Compound, Symmetry, System, Theory, Remark, Result
InCo2, "Fd-3m, #227", "neutral In monovacancy, In-rich", ML-DFT (r2SCAN), -, formation energy 1.22 eV
melt-quenched amorphous La0.52Si0.3Al0.18O1.65, -, -, ML-DFT (r2SCAN), a learned potential made the glass, formation energy -3.42 eV/atom
"Al2O3–Ta2O5–SiO2 glass (45 mol% Al2O3, 21.7 mol% Ta2O5, 33.3 mol% SiO2)", -, -, an ML model of a learned potential, -, density 4.16 g/cm³
amorphous Ta80Sb12Y8 oxide, -, -, ML-r2SCAN+rVV10, a learned potential made the glass, Young's modulus 93 GPa
NaLi7YGe7Te14S2(-124), "P-1, #2", -, ML-r2SCAN+rVV10, -, surface energy 0.36 J/m2
KNbW6S14, "P-6, #174", -, ML-DFT (r2SCAN), -, static dielectric constant 10.0
Y2N, "Pbcn, #60", -, ML-DFT (r2SCAN), -, bulk modulus 89 GPa
MAX-phase Ti2AlN (0001) on top of cubic NaBr (100), -, -, ML-r2SCAN+rVV10, this method failed a lab check, work of separation 0.62 J/m²
ferroelectric orthorhombic ZrO2 (110) on cuprite Cu2O (110), -, -, ML-r2SCAN+rVV10 with HSE06 band edges, -, valence offset (film less substrate) -2.54 eV
melt-quenched amorphous Ta0.37Zr0.31La0.26Ca0.06O2, -, -, ML-DFT (r2SCAN), a learned potential made the glass, static dielectric constant 21.6
Fe2AsO4, "C2/m, #12", -, ML-r2SCAN+U, -, hole mass 4.1 m_e
neodymium tetraboride (NdB4), "P4/mbm, #127", -, ML-DFT (r2SCAN), -, shear modulus 162 GPa